Calculated results with some random noise added

Compound & Symmetry & Case & Theory & Remark & Result \\
\hline
α-quartz SiO2 & P3221 & C on O's site next to interstitial K & approximate HSE06 & - & transition level above valence band (0/-1) 4.48 eV \\
monoclinic HfO2 & - & nearest-neighbor pair of a missing O atom and N at an O site & approximate HSE06 & the host may rearrange around N_O–v_O(+5) & transition level above valence band (+5/+4) 1.09 eV \\
2H-WSe2 & - & nearest-neighbor pair of N substituting for Se and N in place of one Se atom & approximate HSE06 & N_Se–N_Se(-1) has its parts in two layers & position of the 0/-1 level above the VBM 0.64 eV \\
β-Si3N4 & P63/m & Al on Si's site next to B on Si's site & approximate HSE06 & the host may rearrange around Al_Si–B_Si(+1) & +1/0 level, VBM-referenced -0.02 eV \\
hexagonal La2O3 & - & nearest-neighbor pair of a vacant O site and F at an O site & approximate HSE06 & - & transition level above valence band (+2/+1) 3.77 eV \\
α-Al2O3 & - & Li at an Al site & approximate HSE06 & the host may rearrange around Li_Al(+1) & location of ε(+1/0) above the valence band edge 1.16 eV \\
zircon-type HfSiO4 & - & complex of Si substituting for Hf and a H interstitial & approximate HSE06 & some electrons of Si_Hf–H_i(-3) may be the host's own & -1/-3 ionization level above the VBM 6.9 eV \\
c-Si & - & one Sn atom in place of a host Si atom and a vacant Si site on neighbouring sites & approximate HSE06 & - & ε(-1/-2) above the valence band maximum 0.45 eV \\
wurtzite AlN & P63mc & extra N atom between lattice sites directly beside the Si_Al substitutional defect & approximate HSE06 & - & ε(+1/0) above the valence band maximum 2.09 eV \\
HfZrO4 & Pc & Sr in place of one Hf atom, an ordered alloy & approximate HSE06 & the host may rearrange around Sr_Hf(+2); the host may rearrange around Sr_Hf(+1) & +2/+1 level, VBM-referenced 0.52 eV \\
monoclinic ZrO2 & - & substitutional germanium on the zirconium sublattice paired with an oxygen interstitial & approximate HSE06 & - & transition level above valence band (-2/-4) 4.23 eV \\
4H-SiC & - & Cl_C-F_i complex & approximate HSE06 & - & ε(+1/0) − E_V 2.41 eV \\
zircon-type ZrSiO4 & - & empty O lattice site next to a vacant Zr site & approximate HSE06 & v_O–v_Zr(-4) may not be converged & location of ε(-2/-4) above the valence band edge 4.46 eV \\
wurtzite GaN & - & C on Ga's site next to a vacancy of N & approximate HSE06 & C_Ga–v_N can rearrange into a lower defect & +2/+1 thermodynamic level (from VBM) 2.63 eV \\
rock-salt MgO & - & F substituting for O & approximate HSE06 & at or just beyond a band edge in HSE06 & energy of the +1/-1 transition above the valence band top 6.62 eV \\